A machine-learned model estimated all of the following values to approximate the stated functional; they are not calculations or measurements. Some random noise has been added.

With exchange and correlation described by estimated HSE06 hybrid DFT, the overall binding energy for the SnMg3V cluster in diamond-cubic Ge (Fd-3m) (remark: all defects neutral) is 4.1 eV.
The entry for Mo on Si's site next to interstitial Pt in diamond cubic Si (Fd-3m) records the estimated HSE06 hybrid DFT binding energy of the complex (neutral pair from neutral constituents, positive = bound) as 1.70 eV.
For a single AlB3V defect in diamond-cubic Ge (Fd-3m), the vacancy-dopant cluster binding energy (amount by which the neutral cluster lies below all its isolated neutral parts) expected from estimated HSE06 hybrid DFT is about 0.3 eV.
Q: What is the estimated HSE06 hybrid DFT incremental interstitial binding energy for the complex formed when an extra Cr atom between lattice sites joins the vacancy-centred Ge3V cluster in diamond cubic Si (Fd-3m) (remark: all defects neutral)? A: about 3.1 eV.
Based on estimated HSE06 hybrid DFT, the stepwise interstitial binding energy for a monovacancy with two P substituted in its first shell in diamond cubic Si (Fd-3m) after capturing an interstitial vanadium atom (remark: all defects neutral) is estimated at 3.2 eV.
Property: interstitial trapping energy (energy before capture minus energy after, neutral charge states throughout); system: the complex formed when Cl at an interstitial site joins the Be4V complex in diamond cubic Si (Fd-3m); estimated HSE06 hybrid DFT value: 5.87 eV.
According to estimated HSE06 hybrid DFT, the attachment energy (one extra neutral interstitial joining a neutral cluster, positive if bound) for the C interstitial trapped by the vacancy-centred AlV cluster in diamond-cubic Ge equals 4.6 eV.
Entry for a cluster of two Te and one Mg substituted next to a vacancy in α-germanium (remark: all defects neutral): estimated HSE06 hybrid DFT cumulative binding energy = 6.6 eV.
When a single F interstitial bound to a complex of one vacancy and two Zn on adjoining lattice sites in diamond cubic Si (Fd-3m) is treated with estimated HSE06 hybrid DFT, the interstitial detachment energy (cost of moving the added interstitial far from the cluster, all species neutral) is 3.2 eV.
In the case of the Cr_i defect trapped by a dopant-vacancy complex of composition Sn3V in germanium, the interstitial binding energy (relative to the existing neutral cluster and a distant neutral interstitial, positive if bound) from estimated HSE06 hybrid DFT is 1.8 eV.
At the estimated HSE06 hybrid DFT level, the E_bind for neutral defects (> 0 is attractive) for the H-Ag pair (H_Si–Ag_Si) in zinc-blende Si₀.₅Ge₀.₅ (an ordered alloy) is 1.7 eV.
For the pair binding energy for neutral defects (positive means attraction) of substitutional C complexed with substitutional Se (CGe–SeGe) in α-germanium, estimated HSE06 hybrid DFT yields 0.67 eV.
Here the total neutral-cluster binding energy for the dopant-decorated vacancy Sb2Ga2V in diamond-cubic Ge is given by estimated HSE06 hybrid DFT as 4.23 eV.
When a pair made of substitutional As and substitutional Li in Ge is treated with estimated HSE06 hybrid DFT, the binding energy (positive if they attract) (between neutral defects) is 1.8 eV.
Based on estimated HSE06 hybrid DFT, the binding energy (positive if they attract) (between neutral defects) for the nitrogen–silver complex (NSi–AgSi) in diamond cubic Si (Fd3̄m, cubic) is estimated at 2.53 eV.
If you need the binding energy for neutral defects (energy cost of separating the pair) for substitutional Mg on the Ge site complexed with a Na interstitial defect in zinc blende SiGe (an ordered alloy), estimated HSE06 hybrid DFT gives 2.1 eV.
Result for a single Mn interstitial trapped by a cluster of four Mg substituted next to a vacancy in Ge, estimated HSE06 hybrid DFT level, incremental binding energy (separate cluster and interstitial minus the combined complex, all neutral): 2.5 eV.
The estimated HSE06 hybrid DFT data give the pairing energy (neutral pair from neutral constituents, isolated defects minus complex) for Ba on Ge's site next to Ni on Ge's site in zinc-blende SiGe (F-43m, an ordered alloy) as about 1.2 eV.
